Wherever a method is named below, the value is a machine-learned estimate of what it would give, not a calculation or measurement. Some random noise has been added.

Note that the ML-predicted r2SCAN+rVV10 interfacial work of separation (both surfaces relaxed, impurity retained by the one that binds it more strongly) for Pt(001)/rutile-type RuO2(101) with P at an areal density of 10.3 nm^-2 between film and substrate (remark: this method has passed no lab check, and failed one on pairs that react) is 2.3 J/m2.
In ML-predicted r2SCAN, the interfacial segregation energy associated with Be occupying one Ge site at the interface of Ge(001) with an overlayer of Rh (remark: an idealized interface) is about -0.61 eV.
Method: ML-predicted r2SCAN; property: film-substrate work of separation (including relaxation, with the impurity remaining on the surface where it is more stable); structure: Cu(111)/Co2Si-type Ni2Si(210) with B at a coverage of 1/3 ML between film and substrate (remark: not checked against measurements); value: 2.66 J/m².
Next is the nearest-neighbour configuration of a single Al interstitial and substitutional As on the Ge site in Ge, where ML-predicted HSE06 puts the pair stabilization energy (energy saved by combining two neutral defects into a neutral complex) at 0.6 eV.
According to ML-predicted HSE06, the defect-defect binding energy for N substituting for S immediately neighbouring one Si atom in place of a host S atom in WS2 (P63/mmc) (remark: all defects neutral) equals about 0.3 eV.
The short answer is that the ML-predicted HSE06 interstitial trapping energy (energy before capture minus energy after, neutral charge states throughout) for the Ni interstitial held at a vacancy with three N on neighbouring lattice sites in Ge (Fd-3m) is 1.5 eV.
System: a pair of adjacent defects in In0.5Ga0.5As, with In and Ga in alternate (001) planes (the real alloy is mostly random) comprising a single Bi atom replacing As and the C-on-In substitution; functional: ML-predicted HSE06; neutral-pair binding energy (positive when the pair is more stable than its separate neutral parts): 0.65 eV.
The ML-predicted HSE06 value of the total binding energy (energy released on assembling the neutral cluster from isolated neutral defects) for a vacancy with three Te and one Al on neighbouring lattice sites in silicon is 9.5 eV.
At the ML-predicted HSE06 level, the defect binding energy (pair and separate parts all uncharged, positive means bound) for Ta on the Ge sublattice as a nearest neighbour of the Zr interstitial in Ge (Fd-3m) is 1.84 eV.
For a system consisting of a pair of adjacent defects in SiGe, ordered as zinc blende (the real alloy is random) comprising one Pd atom in place of a host Ge atom and an extra Ru atom between lattice sites (remark: all defects neutral), the ML-predicted HSE06 pairwise binding energy is 1.71 eV.
The entry for one N atom in place of a host Si atom at the interface between Na and SiGe(001) (remark: an idealized interface) records the ML-predicted r2SCAN dopant segregation energy (positive if the dopant prefers the semiconductor interior to every interface site) as -1.0 eV.
The table lists the ML-predicted r2SCAN interfacial dopant segregation energy for one In atom in place of a host Si atom in the interfacial region of Ta2C (relaxed from COD 8101059)/Si(001) (remark: an idealized interface) as -0.7 eV.
ML-predicted r2SCAN | an interface between HfGe (FeB type) and SiGe(001) containing a single Fe interstitial (remark: an idealized interface) | segregation energy | -2.8 eV
